Estimates for ideal, clean interfaces

Hf3Ge(110) (P4_2/n)/TiH2(101) (I4/mmm) interface by surrogate r2SCAN+rVV10 => work of separation 3.2 J/m²
Pnma MoGe2(100) on P42/mnm MgF2(110) by surrogate r2SCAN+rVV10 (remark: this method failed a lab check: work of separation) => work of separation 0.4 J/m²